Machine-learning estimates, not calculations

3C-SiC (F-43m, No. 216), migration of the Hf_C–V_C pair, -1 charge state | ML-DFT (r2SCAN) | migration barrier: 5.29 eV
β-Ga2O3 (C2/m, No. 12), migration of the Te_O–V_O pair, neutral | ML-estimated DFT (r2SCAN) | migration barrier: 3.83 eV
monoclinic HfO2 (P21/c, No. 14), migration of the Se_O–V_O pair, +2 charge state | estimated hybrid DFT (HSE06) | migration barrier: 2.85 eV